crystal; functional; density [g/cm³]
a-Si₀.₆Al₀.₃₃Mg₀.₀₇O₁.₇₆₅; an ML model of a learned potential; 2.40
a-Ga₀.₀₅Ge₀.₁₇As₀.₂₃Se₀.₅₅; an ML model of a learned potential; 4.25
a-Ge₀.₃₉Sb₀.₁₉Te₀.₄₂; an ML model of a learned potential; 5.58
a-Ge₀.₁₆Si₀.₁Se₀.₇₄; an ML model of a learned potential; 3.63
a-As₀.₄₂Se₀.₄₉S₀.₀₉; an ML model of a learned potential; 4.06
a-Sr₀.₄₈Si₀.₄Y₀.₁₂O₁.₄₆; an ML model of a learned potential; 3.86
amorphous Al54Sb30Y16 oxynitride with 37% N; an ML model of a learned potential; 4.32
a-Si₀.₁₁As₀.₁₇Sb₀.₁₄Te₀.₄₇Se₀.₁₁; an ML model of a learned potential; 5.01